Estimated by a model fitted to DFT

{"formula": "β-Ga2O3", "sg": "C2/m", "case": "interstitial Cu next to interstitial Mn", "xc": "ML-HSE06", "complex binding energy (Cu_i[2+] + Mn_i[2+] → (Cu_i–Mn_i)[4+], positive means attraction) [eV]": -0.99}
{"formula": "m-HfO2", "case": "Ba–P complex (Ba_Hf–P_O)", "xc": "ML-estimated HSE06", "remark": "shallow levels aren't counted", "E_CBM - E(3-/1-) [eV]": 2.27}
{"formula": "rutile TiO2", "sg": "P42/mnm", "case": "Se–vacancy complex (Se_O–V_O)", "xc": "ML-estimated HSE06", "complex binding energy (Se_O[4+] + V_O[2+] → (Se_O–V_O)[6+], positive means attraction) [eV]": 0.23}
{"formula": "β-Si3N4", "case": "P–Sc complex (P_Si–Sc_Si)", "xc": "ML-HSE06", "remark": "shallow levels aren't counted", "E(0/1+) - E_VBM [eV]": 0.12}